Surrogate-model predictions

[estimated r2SCAN+rVV10] tetragonal BaTiO3(110)/orthorhombic LaInO3(110): work of separation = 1.6 J/m²
[estimated r2SCAN+rVV10] tetragonal Hf2Si(101)/C15 YRh2(100): work of separation = 4.1 J/m²
[estimated r2SCAN+rVV10] Fd-3m LaRh2(100) on P6/mmm HfB2(0001): work of separation = 4.7 J/m²
[estimated r2SCAN+rVV10] orthorhombic ZrTe5(010)/rhombohedral CdCl2(0001) (remark: this method failed a lab check: work of separation): work of separation = 0.2 J/m²
[estimated r2SCAN+rVV10] tetragonal ZrO2(101)/δ-ZnCl2(100): work of separation = 1 J/m²
[estimated r2SCAN+rVV10] Pd(001) coating on LiGaO2(100) (remark: this method failed a lab check: a work of adhesion's change between two substrates): work of separation = 1.8 J/m²
[estimated r2SCAN+rVV10] antifluorite Li2O(111)/trigonal Ag2BaS2(0001): work of separation = 0.5 J/m²
[estimated r2SCAN+rVV10] tetragonal CuAl2(211)/hcp Os(0001): work of separation = 4.4 J/m²
[estimated r2SCAN+rVV10] perovskite YCrO3(100)/SiC(110) [F-43m]: work of separation = 3.4 J/m²
[estimated r2SCAN+rVV10] WC-type MoP(0001)/hexagonal Ti(0001): work of separation = 5.4 J/m²
[estimated r2SCAN+rVV10] cubic GaSb(100)/PbFCl-type CaHBr(001): work of separation = 0.2 J/m²
[estimated r2SCAN+rVV10] delafossite PtCoO2(0001)/hexagonal MnTe(0001) (remark: this method failed a lab check: work of separation): work of separation = 3 J/m²
[estimated r2SCAN+rVV10] tetragonal Sn(101)/monoclinic Y2GeO5(20-1) (remark: this method failed a lab check: work of separation): work of separation = 0.5 J/m²
[estimated r2SCAN+rVV10] Pnma MoO3(100) on Fd-3m Si(100): work of separation = 3.7 J/m²
[estimated r2SCAN+rVV10] tetragonal Sn(100)/orthorhombic ScSi(010): work of separation = 1.7 J/m²
[estimated r2SCAN+rVV10] tetragonal MnPd(101)/cubic BAs(110) (remark: this method failed a lab check: work of separation): work of separation = 2.1 J/m²